Machine-learning estimates for known or invented materials (not simulated directly)

We ran ML-r2SCAN on Sr3BN3 in P4/mmm and found that its estimated band gap volume deformation potential is -0.54 eV.
We ran ML-r2SCAN on FeSbS in P21/c and found that its estimated band gap volume deformation potential is -1.23 eV.
When YAlSe3 in Pnma is calculated with ML-r2SCAN, the estimated band gap volume deformation potential is 1.10 eV.
When AcAlZnSiP4 in Pca2_1, orthorhombic is calculated with ML-r2SCAN, the estimated band gap volume deformation potential is 1.96 eV.
We ran ML-r2SCAN on alpha-terbium(III) sulfide (remark: 4f levels left out) and found that its estimated band gap volume deformation potential is 3.09 eV.
We ran ML-r²SCAN+U on Ba2Mg7O18 in C2/m and found that its estimated band gap volume deformation potential is -2.26 eV.
We ran ML-r2SCAN on Hf2RuPtSn2 in I-42d and found that its estimated band gap volume deformation potential is -0.94 eV.
When Ti2Mn3GaCoW3O18 in P1, triclinic is calculated with ML-r²SCAN+U, the estimated band gap volume deformation potential is 2.72 eV.
When CuLiSbS3 in P212121 is calculated with ML-r2SCAN, the estimated band gap volume deformation potential is 1.09 eV.
When Sr2VOF6 in C2/c is calculated with ML-r²SCAN+U, the estimated band gap volume deformation potential is 0.27 eV.
We ran ML-r²SCAN+U on NaLiTc4O8 in P2_1, monoclinic and found that its estimated band gap volume deformation potential is 0.49 eV.
When CdZn(SSnN)4 in I-4 is calculated with ML-r2SCAN, the estimated band gap volume deformation potential is -1.71 eV.
We ran ML-r²SCAN+rVV10 on CsPtBr3 in Pm-3m, cubic and found that its estimated band gap volume deformation potential is 2.46 eV.
We ran ML-r²SCAN+U on Ge3W(NO4)6 in P1, triclinic and found that its estimated band gap volume deformation potential is -0.65 eV.
We ran ML-r²SCAN+rVV10 on barium iodate (Ba(IO3)2) in Fdd2, orthorhombic and found that its estimated band gap volume deformation potential is 1.75 eV.
We ran ML-r²SCAN+rVV10 on C6H5NO7PbZn in P-1, triclinic and found that its estimated band gap volume deformation potential is 2.14 eV.